MgZnSe2 [Cm] by ML-r2SCAN and r2SCAN+rVV10 -> electronic dielectric constant 5.16
monoclinic B4H16NdRb [C2/c] by ML-HSE06 (remark: 4f levels left out) -> predicted energy gap 6.88 eV
hexagonal WS2(0001) covered by trigonal Pr2O2S(01-11) by ML-r2SCAN+rVV10 with HSE06 band edges (remark: 4f levels left out) -> valence band offset (Pr2O2S relative to WS2) -0.43 eV
Fm-3m SrO(100) on R-3 CaPdF6(01-12) by ML-r2SCAN+rVV10 (remark: this method failed a lab check) -> work of separation per unit area 0.80 J/m^2